These calculated values have been blurred a little, so none is exact

At the approximate DFT-HSE06 level, a P–H defect pair (P(Ge)–Hᵢ) in alpha-quartz GeO₂ in P3₁21, trigonal (remark: the host may rearrange around P_Ge–H_i(0)) shows a binding energy for neutral pair from neutral constituents (> 0 is attractive) of 2.4 eV.
According to approximate DFT-HSE06, a F–O defect pair (F(O)–Oᵢ) in HfZrO₄ in Pc, monoclinic (ordered alloy structure) (remark: the host may rearrange around F_O–O_i(+1)) has a binding energy for F(O)• + Oᵢ× → (F(O)–Oᵢ)• (> 0 is attractive) of 0.61 eV.
At the approximate DFT-HSE06 level, a Ge–Pt defect pair (Ge(Si)–Pt(Si)) in diamond cubic Si in Fd-3m, cubic shows a binding energy for E_F at the CBM (> 0 is attractive) of -0.26 eV.
According to approximate DFT-HSE06, a Sr–Sr defect pair (Sr(Hf)–Sr(Hf)) in monoclinic HfO₂ (remark: the host may rearrange around Sr_Hf–Sr_Hf(0); the host may rearrange around Sr_Hf(0)) has a binding energy for neutral pair from neutral constituents (> 0 is attractive) of 1.32 eV.
According to approximate DFT-HSE06, a Si–vacancy defect pair (Si(Ga)–v(Ga)) in 3C-GaP (remark: Si_Ga–v_Ga can rearrange into a lower defect; v_Ga can rearrange into a lower defect) has a binding energy for Si(Ga)• + v(Ga)′′ → (Si(Ga)–v(Ga))′ (> 0 is attractive) of 0.47 eV.
According to approximate DFT-HSE06, Cl on O's site next to Nb on Zr's site in monoclinic ZrO2 in P21/c has a binding energy for neutral pair from neutral constituents (> 0 is attractive) of 1.04 eV.
At the approximate DFT-HSE06 level, Sn on Si's site next to interstitial O in alpha-quartz SiO2 in P3221 shows a binding energy for neutral pair from neutral constituents (> 0 is attractive) of 0.28 eV.
According to approximate DFT-HSE06, a Si–Sn defect pair (Si(C)–Sn(C)) in diamond (C) has a binding energy for Si(C)× + Sn(C)× + 2 h⁺ → (Si(C)–Sn(C))•• (> 0 is attractive) of -0.92 eV.
According to approximate DFT-HSE06, a N–vacancy defect pair (N(Se)–v(Zn)) in sphalerite ZnSe (remark: N_Se–v_Zn can rearrange into a lower defect) has a binding energy for N(Se)′ + v(Zn)′ → (N(Se)–v(Zn))′′ (> 0 is attractive) of -0.2 eV.
According to approximate DFT-HSE06, a B–vacancy defect pair (B(C)–v(Si)) in 4H-SiC (remark: B_C–v_Si(0) can rearrange into a lower defect; B_C–v_Si can rearrange into a lower defect; v_Si can rearrange into a lower defect) has a binding energy for neutral pair from neutral constituents (> 0 is attractive) of 1.53 eV.
At the approximate DFT-HSE06 level, a Ca–Zn defect pair (Ca(Al)–Zn(Al)) in w-AlN shows a binding energy for Ca(Al)′ + Zn(Al)′ → (Ca(Al)–Zn(Al))′′ (> 0 is attractive) of -0.39 eV.
According to approximate DFT-HSE06, B on N's site next to a vacancy of N in h-BN in P63/mmc (remark: B_N(+1) may not be converged) has a binding energy for E_F at the VBM (> 0 is attractive) of 0.41 eV.
According to approximate DFT-HSE06, Bi on Ge's site next to P on Ge's site in diamond-cubic Ge in Fd-3m has a binding energy for Bi(Ge)• + P(Ge)• → (Bi(Ge)–P(Ge))•• (> 0 is attractive) of -0.48 eV.
At the approximate DFT-HSE06 level, P on Si's site next to a vacancy of Si in zinc-blende SiGe in F-43m (an ordered alloy) (remark: P_Si–v_Si can rearrange into a lower defect; P_Si(+1) can rearrange into a lower defect) shows a binding energy for neutral pair from neutral constituents (> 0 is attractive) of 1.46 eV.
At the approximate DFT-HSE06 level, Be on Ga's site next to Sn on In's site in CuAu-I ordered InGaAs2 in P-4m2 (an ordered alloy) (remark: Be_Ga–Sn_In(0) can rearrange into a lower defect) shows a binding energy for Be(Ga)′ + Sn(In)• → (Be(Ga)–Sn(In))× (> 0 is attractive) of 0.48 eV.
According to approximate DFT-HSE06, N on As's site next to Sn on Ga's site in zinc-blende GaAs in F-43m has a binding energy for N(As)× + Sn(Ga)• → (N(As)–Sn(Ga))• (> 0 is attractive) of -0.13 eV.